Estimated by a model fitted to DFT

- tetragonal YB4(100) grown on L12 NbIr3(110): ML-r2SCAN+rVV10 work of separation 4.4 J/m²
- Pnma SrNbO3(100) on Pm-3m LaMg(110): ML-r2SCAN+rVV10 work of separation 2.3 J/m²
- I-4 Ti3Ge(110) on Im-3 IrAs3(110): ML-r2SCAN+rVV10 (remark: this method failed a lab check: work of separation) work of separation 3.2 J/m²
- orthorhombic Sr2Nb2O7(010) grown on tetragonal ZnGeAs2(110): ML-r2SCAN+rVV10 work of separation 0.8 J/m²
- D022 NbGa3(101) grown on hexagonal NbN(10-11): ML-r2SCAN+rVV10 work of separation 3.2 J/m²
- TiAl(101)/rock salt-structured MgO(110): ML-r2SCAN+rVV10 (remark: this method failed a lab check: a work of adhesion's change between two substrates) work of separation 1.9 J/m²
- Im-3m Na(110) on C2/c Pd5B2(100): ML-r2SCAN+rVV10 work of separation 1.8 J/m²
- tetragonal TlInTe2(110) grown on trigonal MgBe2N2(10-11): ML-r2SCAN+rVV10 work of separation 0.4 J/m²
- Pm-3n Mo3Si(111) on Pna21 ZnCl2(110): ML-r2SCAN+rVV10 (remark: this method failed a lab check: work of separation) work of separation 1.5 J/m²
- monoclinic Pt3Si(10-1) grown on monoclinic Gd3BiO3(100): ML-r2SCAN+rVV10 (remark: this method failed a lab check: work of separation) work of separation 2.2 J/m²
- V(110)/orthorhombic perovskite-structured YAlO3(010): ML-r2SCAN+rVV10 (remark: this method failed a lab check: a work of adhesion's change between two substrates) work of separation 3.1 J/m²
- orthorhombic Pd2B(010) grown on hexagonal Ti(10-10): ML-r2SCAN+rVV10 work of separation 4.2 J/m²